Approximate values from a learned model for possibly hypothetical materials

Crystal & Symmetry & Method & Effective mass of holes [m_e] \\
\hline
sodium thallium chloride (Na$_{7}$TlCl$_{8}$) & Fm$\bar{3}$m & ML-r²SCAN+rVV10 & 1.55 \\
C$_{6}$H$_{5}$ClN$_{2}$O & P2$_{1}$/c & ML-r²SCAN+rVV10 & 6.3 \\
Bi$_{3}$VK$_{3}$Br$_{12}$O$_{5}$ & C2/m & ML-r²SCAN+U+rVV10 & 4.3 \\
rubidium ruthenium tungsten sulfide (Rb$_{2}$RuW$_{2}$S$_{13}$) & P$\bar{1}$ & ML-r²SCAN+rVV10 & 5.7 \\
LiIn(SeO4)2 & C2/m & ML-r²SCAN & 2.56 \\
CuH32C32NCl5O9 & Cm & ML-r²SCAN+rVV10 & 14.4 \\
barium indium tungsten oxide (BaInWO$_{6}$) & C2 & ML-r²SCAN+U & 6.9 \\
barium bismuth oxide (Ba$_{2}$BiO$_{4}$) & C2 & ML-r²SCAN & 0.66 \\
Ba3OsO7 & P4/mbm & ML-r²SCAN & 2.46 \\
Cu$_{5}$Ga$_{4}$In$_{6}$Li$_{5}$Te$_{20}$ & I$\bar{4}$ & ML-r²SCAN & 0.80 \\
RbB$_{4}$O$_{6}$F & P31c & ML-r²SCAN & 6.7 \\
CeTe$_{3}$O$_{8}$ & Ia$\bar{3}$ & ML-r²SCAN & 4.1 \\